At the ML-r2SCAN+U+rVV10 shifted to the HSE06 gap level, NaLiMnI₂Br₂ [P1̄] shows an energy at which direct absorption first reaches 10 per micrometre of 5.0 eV.
At the ML-r2SCAN+U shifted to the HSE06 gap level, CaZnMg2F8 [Cmmm] shows an energy at which direct absorption first reaches 10 per micrometre of 9.5 eV.
At the ML-r2SCAN shifted to the HSE06 gap level, LaTiSbO6 [P1] shows an energy at which direct absorption first reaches 10 per micrometre of 5.2 eV.
According to ML-r2SCAN shifted to the HSE06 gap, RhSeF [P2₁] has an energy at which direct absorption first reaches 10 per micrometre of 2.2 eV.
At the ML-r2SCAN shifted to the HSE06 gap level, BaNiP₂O₇ [P2₁/c] shows an energy at which direct absorption first reaches 10 per micrometre of 6.5 eV.
According to ML-r2SCAN+rVV10 shifted to the HSE06 gap, C₁₀H₇CuSb₇O [P1̄] has an energy at which direct absorption first reaches 10 per micrometre of 2.0 eV.
At the ML-r2SCAN shifted to the HSE06 gap with spin–orbit coupling level, Cu2CaUO6 [P21/c] shows an energy at which direct absorption first reaches 10 per micrometre of 3.4 eV.
At the ML-r2SCAN shifted to the HSE06 gap level, Na2Ti(FeO3)2 [C2/m] shows an energy at which direct absorption first reaches 10 per micrometre of 4.0 eV.
At the ML-r2SCAN shifted to the HSE06 gap level, Hf2Ni2InBi [I-42d] shows an energy at which direct absorption first reaches 10 per micrometre of 1.3 eV.
At the ML-r2SCAN shifted to the HSE06 gap level, CaTiO₄ [I4₁/a] shows an energy at which direct absorption first reaches 10 per micrometre of 5.1 eV.
According to ML-r2SCAN+rVV10 shifted to the HSE06 gap, Cs₄US₄ [I4̄2m] has an energy at which direct absorption first reaches 10 per micrometre of 4.3 eV.
At the ML-r2SCAN+rVV10 shifted to the HSE06 gap level, Ba₂Zr₃U₃CdO₁₈ [P3̄1c] shows an energy at which direct absorption first reaches 10 per micrometre of 4.8 eV.
At the ML-r2SCAN+rVV10 shifted to the HSE06 gap level, K₄NaYF₈ [P2₁/c] shows an energy at which direct absorption first reaches 10 per micrometre of 9.6 eV.
At the ML-r2SCAN shifted to the HSE06 gap level, Fr₃LiSb₂O₇ [C222₁] shows an energy at which direct absorption first reaches 10 per micrometre of 5.2 eV.
At the ML-r2SCAN shifted to the HSE06 gap level, YBi₃O₆ [C2] shows an energy at which direct absorption first reaches 10 per micrometre of 4.0 eV.
According to ML-r2SCAN+rVV10 shifted to the HSE06 gap, InAsSe [Pnma] has an energy at which direct absorption first reaches 10 per micrometre of 2.3 eV.
According to ML-r2SCAN shifted to the HSE06 gap with spin–orbit coupling, TlAgPb₂F₆ [R3] has an energy at which direct absorption first reaches 10 per micrometre of 4.7 eV.
At the ML-r2SCAN+rVV10 shifted to the HSE06 gap level, C10H26Cl2N6CuO8 [P-1] shows an energy at which direct absorption first reaches 10 per micrometre of 5.7 eV.
At the ML-r2SCAN shifted to the HSE06 gap level, Ag2AsF5 [Cmcm] shows an energy at which direct absorption first reaches 10 per micrometre of 5.1 eV.
According to ML-r2SCAN shifted to the HSE06 gap, Sr₆Pr₂Ge₄O₁₅ [I4̄] has an energy at which direct absorption first reaches 10 per micrometre of 3.9 eV.
According to ML-r2SCAN+U shifted to the HSE06 gap, SrCaF₄ [Cmcm] has an energy at which direct absorption first reaches 10 per micrometre of 9.7 eV.
At the ML-r2SCAN shifted to the HSE06 gap level, CsPrPdH₄ [P2₁/m] shows an energy at which direct absorption first reaches 10 per micrometre of 2.8 eV.
At the ML-r2SCAN shifted to the HSE06 gap with spin–orbit coupling level, BaMgAuN [Cmcm] shows an energy at which direct absorption first reaches 10 per micrometre of 0.9 eV.
At the ML-r2SCAN shifted to the HSE06 gap level, FrRb(O₂)₂ [C2/m] shows an energy at which direct absorption first reaches 10 per micrometre of 2.6 eV.